Neural-network predictions for real and hypothetical materials (not simulated directly)

amorphous Si35B20H20N25 at 2.500 g/cm³ by ML-r2SCAN+rVV10 (remark: a learned potential made the glass) → Young modulus 163 GPa
amorphous germanium-arsenic-selenium (40 at.% Ge, 16 at.% As and 44 at.% Se) by ML-r2SCAN+rVV10 (remark: a learned potential made the glass) → Young modulus 29.1 GPa
a-Sn-Si-Zn-O (cation ratio Sn:Si:Zn = 55:27:18) by ML-r2SCAN+rVV10 (remark: a learned potential made the glass) → Young modulus 100 GPa
amorphous arsenic-tellurium-selenium (8 at.% As, 58 at.% Te and 34 at.% Se) by ML-r2SCAN+rVV10 (remark: a learned potential made the glass) → Young modulus 17.4 GPa
amorphous yttrium-silver-tellurium-selenium (21 at.% Y, 10 at.% Ag, 41 at.% Te and 28 at.% Se) by ML-r2SCAN+rVV10 (remark: a learned potential made the glass) → Young modulus 33.1 GPa
nickel-iron-zirconium-phosphorus amorphous alloy (57 at.% Ni, 21 at.% Fe, 10 at.% Zr and 12 at.% P) by ML-DFT-r2SCAN (remark: a learned potential made the glass; the modulus is about 15% above a fully relaxed glass's) → Young modulus 126 GPa
amorphous tantalum-selenium (7 at.% Ta and 93 at.% Se) by ML-r2SCAN+rVV10 (remark: a learned potential made the glass) → Young modulus 13.5 GPa
a-P-Nb-Bi-Ge-O (cation ratio P:Nb:Bi:Ge = 72:12:8:8) by ML-r2SCAN+rVV10 (remark: a learned potential made the glass) → Young modulus 56 GPa
palladium-zirconium-magnesium-titanium amorphous alloy (47 at.% Pd, 24 at.% Zr, 16 at.% Mg and 13 at.% Ti) by ML-DFT-r2SCAN (remark: a learned potential made the glass; the modulus is about 15% above a fully relaxed glass's) → Young modulus 81 GPa
amorphous tin-germanium-tellurium-selenium (6 at.% Sn, 28 at.% Ge, 55 at.% Te and 11 at.% Se) by ML-r2SCAN+rVV10 (remark: a learned potential made the glass) → Young modulus 22.3 GPa
a-(Hf0.83Ti0.17)O2 by ML-r2SCAN+rVV10 (remark: a learned potential made the glass) → Young modulus 147 GPa
amorphous titanium-germanium-hydrogen (15 at.% Ti, 42 at.% Ge and 43 at.% H, ρ = 1.798 g/cm³) by ML-r2SCAN+rVV10 (remark: a learned potential made the glass) → Young modulus 60 GPa
a-Sc-Ca-B-O (cation ratio Sc:Ca:B = 45:39:16) by ML-r2SCAN+rVV10 (remark: a learned potential made the glass) → Young modulus 93 GPa
a-Li-Al-Si-O (cation ratio Li:Al:Si = 42:39:19) by ML-r2SCAN+rVV10 (remark: a learned potential made the glass) → Young modulus 92 GPa
amorphous Ge/La-doped SiO2 (15 cation % Ge and 3 cation % La) by ML-r2SCAN+rVV10 (remark: a learned potential made the glass) → Young modulus 63 GPa
amorphous germanium-selenium-sulfur (31 at.% Ge, 49 at.% Se and 20 at.% S) by ML-r2SCAN+rVV10 (remark: a learned potential made the glass) → Young modulus 14.5 GPa